All values below are estimates from a machine-learned model of what the named method would give, not calculations or measurements. Some random noise has been added.

The table lists the ML-HSE06 pairing energy for neutral pair from neutral constituents (positive if bound) for the (Mn_Si–Agᵢ) defect complex in Si as 1.9 eV.
Our ML-HSE06 estimate of the interstitial binding energy (relative to the existing neutral cluster and a distant neutral interstitial, positive if bound) for the defect in diamond cubic Si made by adding one Ta atom in an interstitial position to a single Ge2V defect is 2.9 eV.
Q: What is the ML-HSE06 association energy for neutral pair from neutral constituents (positive means attraction) for the complex formed by an interstitial Au atom and an interstitial Fe atom in Ge? A: about 1.0 eV.
[ML-HSE06] The pairing energy (positive = bound) for neutral pair from neutral constituents for a Mg atom occupying a Ge lattice site paired with a Li atom occupying a Ge lattice site in zinc blende Si₀.₅Ge₀.₅ (alloy in an ordered configuration) is 2.7 eV.
ML-HSE06 puts the binding energy of the complex for neutral pair from neutral constituents (positive = bound) for the C-Ga pair (C<sub>Si</sub>–Ga<sub>Si</sub>) in zinc-blende SiGe (F-43m, No. 216, compositionally ordered alloy) at 0.4 eV.
Our ML-HSE06 estimate of the E_bind for neutral pair from neutral constituents (energy cost of separating the pair) for an In_Ge-Hfᵢ pair in zinc-blende SiGe (ordered alloy structure) is about 1.4 eV.
As for Ga on a lattice site next to Pd on a lattice site in diamond-cubic Ge, the pair binding energy (neutral defects, > 0 is attractive) with ML-HSE06 comes out at -0.1 eV.
The ML-HSE06 value of the stepwise interstitial binding energy for the N interstitial bound to a vacancy decorated with two Ga on adjacent substitutional sites in Si (silicon) (remark: all defects neutral) is 4.5 eV.
At the ML-HSE06 level, the binding energy Eb for neutral defects (positive = bound) for a Pd–N defect pair (Pdᵢ–Nᵢ) in Si is 1.2 eV.
The ML-HSE06 value of the binding energy (positive if they attract) (between neutral defects) for substitutional Te paired with an interstitial Ag atom (Te$_{\mathrm{Ge}}$–Ag$_{\mathrm{i}}$) in diamond-cubic Ge (Fd$\bar{3}$m) is about 0.46 eV.
Result for the defect in Ge made by adding the W interstitial to a dopant-vacancy complex of composition Mg3V, ML-HSE06 level, interstitial binding energy (relative to the existing neutral cluster and a distant neutral interstitial, positive if bound): 2.1 eV.
Density functional theory with ML-HSE06 puts the stepwise interstitial binding energy for the complex formed when Cu at an interstitial site joins a vacant site bordered by four Zn in substitutional positions in germanium (remark: all defects neutral) at 2.2 eV.
For the E_b (neutral pair from neutral constituents, energy released on pairing) for a B–Fe defect pair (B_{i}–Fe_{Ge}) in zincblende Si0.5Ge0.5 (an ordered alloy), the ML-HSE06 value is 2.7 eV.
